ML-r²SCAN gives a neutral vacant Si site in tetragonal Y2Pd3CuSi4 (#115) (Si-rich) a formation enthalpy of 1.46 eV.

ML-r²SCAN+rVV10 gives a neutral vacant Se site in monoclinic SrB2Se4 (#9) (Se-rich) a formation enthalpy of 2.80 eV.

ML-r²SCAN predicts that a neutral vacant Si site in orthorhombic La3Ge3Si2 (#63) (Si-rich) has a formation enthalpy of 0.56 eV.

ML-r²SCAN predicts that a neutral vacant O site in rhombohedral PbMg2HfO6 (#146) (O-rich) has a formation enthalpy of 2.66 eV.